Machine-learning estimates, not calculations

According to surrogate r2SCAN, the P_O-V_O pair [+3] in Al2O3 (space group R-3c) (corundum) has a migration energy of 2.38 eV.
According to surrogate HSE06, a complex of a Be atom at an interstitial site and a Cr_i interstitial in 3C-SiC (remark: shallow levels aren't counted) has a ε(+3/+2) referenced to the valence band edge of 0.6 eV.
According to surrogate HSE06, Ge on La's site next to W on La's site in A-type La2O3 has a fixed-charge binding energy (q = -4) of 0.72 eV.
At the surrogate HSE06 level, C at a site normally held by O immediately neighbouring the Be-on-Hf substitution in monoclinic HfO2 shows a complex binding energy for total charge +2 of 4.79 eV.
At the ML-HSE06 level, O on C's site next to interstitial C in C (space group Fd-3m) (remark: shallow levels aren't counted) shows a transition level below conduction band (0/-1) of 1.58 eV.
According to ML-predicted HSE06, the Mg_Zr-S_O pair in zircon, ZrSiO4 (remark: shallow levels aren't counted) has a position of the 0/-2 level above the VBM of 2.5 eV.
According to surrogate HSE06, the nearest-neighbour configuration of an interstitial Fe atom and F at an interstitial site in silicon (remark: shallow levels aren't counted) has a E(+1/0) − E_VBM of 0.33 eV.
According to estimated HSE06, a Si_O substitution paired with a Sn atom occupying a Ga site in β-Ga2O3 (remark: shallow levels aren't counted) has a ε(+1/0) referenced to the valence band edge of 3.06 eV.
At the estimated HSE06 level, a complex of a S atom occupying an O site and a Fe atom at an interstitial site in monoclinic ZrO2 (remark: shallow levels aren't counted) shows a position of the +7/+6 level above the VBM of 0.84 eV.
At the surrogate HSE06 level, Sn occupying one Si site and B at a site normally held by Si on neighbouring sites in beta-Si3N4 (remark: shallow levels aren't counted) shows a E_C − ε(-1/-3) of 1.09 eV.
At the ML-HSE06 level, the Sn_Si substitutional defect next to Al at a site normally held by Ge in SiGe, ordered as zinc blende (the real alloy is random) shows a binding energy (positive if they attract) (Al_Ge(-1) + Sn_Si(0) → Al_Ge–Sn_Si(-1)) of 0.06 eV.
According to ML-HSE06, a vacant O site and In on the Zr sublattice side by side in Hf0.5Zr0.5O2 in hafnia's polar orthorhombic form, with Hf and Zr in alternate (001) planes has a defect-pair binding energy for In_Zr(0) + v_O(+2) → In_Zr–v_O(+2) of 0.61 eV.
At the ML-estimated HSE06 level, the Mg_Si-Zr_Si complex in HfSiO4 (space group I41/amd) shows an energy lowering upon pairing, Mg_Si(+1) + Zr_Si(0) → Mg_Si–Zr_Si(+1) of 0.37 eV.
At the ML-predicted HSE06 level, the nearest-neighbour pair of a single W atom replacing Al and a single Ta atom replacing Al in 2H-AlN shows a complex binding energy for total charge +1 of 0.97 eV.
At the estimated HSE06 level, the +1 state of the Cl_N-V_N pair in wurtzite GaN shows a rate-limiting migration barrier of 4.53 eV.
At the surrogate HSE06 level, As in place of one Zn atom next to a F atom at an interstitial site in ZnTe (space group F-43m) (remark: shallow levels aren't counted) shows a transition level below conduction band (0/-1) of 0.75 eV.
At the ML-predicted HSE06 level, Ge substituting for Zn and the Si_Zn substitutional defect side by side in cubic ZnSe shows a binding energy for E_F pinned at mid-gap of -0.13 eV.
At the surrogate HSE06 level, the Zr_Ga-Li_i complex in zinc-blende GaAs shows a binding energy (attraction positive) for Zr_Ga(+1) + Li_i(+1) + 2 e⁻ → Zr_Ga–Li_i(0) of 0.01 eV.
According to estimated HSE06, Mg on Sn's site next to Mg on Sn's site in rutile SnO2 has a stabilization energy of the pair in Mg_Sn(0) + Mg_Sn(0) → Mg_Sn–Mg_Sn(0) of 1.73 eV.
At the estimated HSE06 level, a copper interstitial beside substitutional tin on the tungsten sublattice in 2H-WS2 shows a binding energy for Sn_W(-1) + Cu_i(+1) → Sn_W–Cu_i(0) of 0.65 eV.
At the ML-estimated r2SCAN level, the 0 state of Mo on interstitial sites in BAs (zinc-blende) shows a migration barrier of 2.53 eV.
At the ML-HSE06 level, a nearest-neighbor pair of titanium replacing a boron atom and substitutional boron on the nitrogen sublattice in h-BN shows a binding energy associated with B_N(+1) + Ti_B(+1) + h⁺ → B_N–Ti_B(+3) of 0.71 eV.
According to ML-estimated HSE06, the nearest-neighbour pair of Cd occupying one Ge site and C on the O sublattice in rutile GeO2 has a binding energy (positive if they attract) (C_O(+4) + Cd_Ge(-2) → C_O–Cd_Ge(+2)) of 4.51 eV.
At the ML-HSE06 level, the Al_In-Cl_O complex in bixbyite In2O3 (space group Ia-3) shows a binding energy (positive if they attract) (Fermi level at the conduction band's bottom) of 0.38 eV.